Estimated by a model fitted to DFT

## HfZrO4 (Pc), Be on Zr's site next to S on O's site, an ordered alloy
ML-estimated HSE06 results
E_b (positive = bound) for (Be(Zr)–S(O)) (q = +2) from Be(Zr) (q = -2) + S(O) (q = +4): 4.44 eV